Surrogate-model predictions for real and hypothetical materials (not simulated directly):

Q: What does ML-r2SCAN with HSE06's shift give for amorphous La44Cu30Ta21Al5 oxide (remark: a learned potential made the glass; this method failed a lab check)?
A: The predicted Tauc gap is 4.31 eV.

Task: estimate the ML-r2SCAN with HSE06 band edges result for the ZrOs/Si(111) interface (remark: this method failed a lab check).
Answer: Schottky barrier Φ_n 0.29 eV

Q: What does ML-r2SCAN give for amorphous In13Ge12Se75 (remark: a learned potential made the glass)?
A: The static dielectric constant ε_0 is 11.8.

Task: estimate the ML-r2SCAN+rVV10 result for the single-layer MoSi2N4/Ni(100) interface.
Answer: work per unit area to rigidly separate the interface 0.80 J/m2